Machine-learning estimates, not calculations

trirutile MgTa2O6(100) grown on P-AuBr(001) was studied in ML-predicted r2SCAN+rVV10, where its work of separation equals 0.2 J/m².
Within ML-predicted r2SCAN+rVV10, hexagonal ScB2(10-11) grown on hexagonal TaB2(10-12) is found to have a work of separation of 3.14 J/m².
Within ML-predicted r2SCAN+rVV10, orthorhombic SrCaGe(100) grown on orthorhombic P(010) is found to have a work of separation of 0.94 J/m².
R-3 La4Ti3O12(0001) on Pnma GdScO3(110) was studied in ML-predicted r2SCAN+rVV10, where its work of separation equals 2.02 J/m².
P4/nmm SmSF(001) on P63/mmc MoSe2(0001) was studied in ML-predicted r2SCAN+rVV10, where its work of separation equals 0.29 J/m².
Within ML-predicted r2SCAN+rVV10, La(111) on LiF(110) (rock salt structure) (remark: this method failed a lab check: a work of adhesion's change between two substrates) is found to have a work of separation of 0.69 J/m².
Within ML-predicted r2SCAN+rVV10, Sn(100) on NaF(110) (rock salt structure) (remark: this method failed a lab check: a work of adhesion's change between two substrates) is found to have a work of separation of 0.37 J/m².
Fm-3m LuS(100) on Fm-3m Ag(100) was studied in ML-predicted r2SCAN+rVV10, where its work of separation equals 1.48 J/m².
Within ML-predicted r2SCAN+rVV10, Im-3m Na(110) on P63/mmc Ru2B3(10-12) is found to have a work of separation of 1.88 J/m².
C15 ZrW2(110) grown on cubic V3Ge(110) was studied in ML-predicted r2SCAN+rVV10, where its work of separation equals 5.88 J/m².
orthorhombic Sr2Ge(100) grown on hexagonal BaAgSb(10-10) was studied in ML-predicted r2SCAN+rVV10, where its work of separation equals 0.94 J/m².
Pu2C3-type Y2C3(100) grown on orthorhombic Sr3As4(110) was studied in ML-predicted r2SCAN+rVV10 (remark: this method failed a lab check: work of separation), where its work of separation equals 1.34 J/m².
cubic SrHg(100) grown on orthorhombic Sr3P4(100) was studied in ML-predicted r2SCAN+rVV10 (remark: this method failed a lab check: work of separation), where its work of separation equals 1.59 J/m².
Al(111) in contact with TiSi(210) was studied in ML-predicted r2SCAN+rVV10 (remark: this method has passed no lab check, and failed one on pairs that react), where its work of separation equals 2.11 J/m².
Cmcm TaB(010) on Cmcm BaZnOS(110) was studied in ML-predicted r2SCAN+rVV10 (remark: this method failed a lab check: work of separation), where its work of separation equals 3.2 J/m².
Within ML-predicted r2SCAN+rVV10, P-6m2 WN(10-10) on Pm-3m TaIr3(100) is found to have a work of separation of 3.63 J/m².
P21/c MoO2(10-1) on Pbcm PbO(100) was studied in ML-predicted r2SCAN+rVV10 (remark: this method failed a lab check: work of separation), where its work of separation equals 0.54 J/m².
Ni(001) on CaTiO3(001) (orthorhombic perovskite structure) was studied in ML-predicted r2SCAN+rVV10 (remark: this method failed a lab check: a work of adhesion's change between two substrates), where its work of separation equals 1.6 J/m².
Within ML-predicted r2SCAN+rVV10, cubic MgSe(100) grown on tetragonal BaTe3(001) is found to have a work of separation of 0.28 J/m².
Within ML-predicted r2SCAN+rVV10, Y(0001) in contact with diamond-type C(110) (remark: this method failed its lab check) is found to have a work of separation of 4.72 J/m².
Within ML-predicted r2SCAN+rVV10, cubic ZrRh3(111) grown on cubic LaSn3(100) is found to have a work of separation of 3.3 J/m².
Within ML-predicted r2SCAN+rVV10, hexagonal Tc(0001) grown on hexagonal YGa2(0001) is found to have a work of separation of 3.28 J/m².
cubic GaAs(100) grown on defect chalcopyrite ZnIn2Se4(100) was studied in ML-predicted r2SCAN+rVV10, where its work of separation equals 2.66 J/m².
CsCl-type NdHg(110) grown on cubic TaC(100) was studied in ML-predicted r2SCAN+rVV10, where its work of separation equals 1.95 J/m².
Fm-3m Cu(100) on P4/nmm PrOCl(001) was studied in ML-predicted r2SCAN+rVV10 (remark: this method failed a lab check: work of separation), where its work of separation equals 0.52 J/m².
Within ML-predicted r2SCAN+rVV10, perovskite NdScO3(100) grown on cubic SiGe(110) is found to have a work of separation of 1.93 J/m².
P6/mmm AlB2(10-12) on Pm-3m ZrRh3(100) was studied in ML-predicted r2SCAN+rVV10, where its work of separation equals 4.86 J/m².
Pm-3m ErMg(110) on P63/mmc Cr2AlC(0001) was studied in ML-predicted r2SCAN+rVV10, where its work of separation equals 3.45 J/m².
Within ML-predicted r2SCAN+rVV10, β-WP2(010) grown on L12 CuAu3(111) is found to have a work of separation of 1.76 J/m².
Within ML-predicted r2SCAN+rVV10, cubic PbTiO3(100) grown on tetragonal Cu2S(101) is found to have a work of separation of 0.67 J/m².
Within ML-predicted r2SCAN+rVV10, Pm-3m SrHg(110) on P-4m2 Si3Ge(112) [diamond structure (110)] (remark: this method failed a lab check: work of separation) is found to have a work of separation of 2.09 J/m².
cubic LaRu2(100) grown on orthorhombic Bi2SiO5(100) was studied in ML-predicted r2SCAN+rVV10 (remark: this method failed a lab check: work of separation), where its work of separation equals 3 J/m².